# Surrogate-model predictions for known or invented materials (not first-principles results)

[ML-r2SCAN meta-GGA] InCuSnAu4 (space group P-3m1): colour CIELAB (L*) = 89.6
[ML-DFT (PBEsol)] YIn2Bi (space group P4/mmm): Young's modulus = 51 GPa